Output of a DFT surrogate for materials that may not exist:

Calculations on the interchange of one Pb atom and one As atom in PbAsS (P2_13, #198) (charge: 0) with ML-r2SCAN yield a site-exchange energy for two neighboring atoms of 1.11 eV.
With ML-r2SCAN, we obtain for the interchange of one Sr atom and one Nb atom in Sr2Nb2O5 (P4/mmm, #123) (charge: 0) a site-exchange energy for two neighboring atoms of 4.42 eV.
With ML-r2SCAN, we obtain for the interchange of one Se atom and one Ir atom in IrPSe (Pbca, #61) (charge: 0) a site-exchange energy for two neighboring atoms of 5.16 eV.
Calculations on the interchange of one Ta atom and one V atom in Ta4VS8 (P6_3/mmc, #194) (charge: 0) with ML-r2SCAN yield a site-exchange energy for two neighboring atoms of 1.32 eV.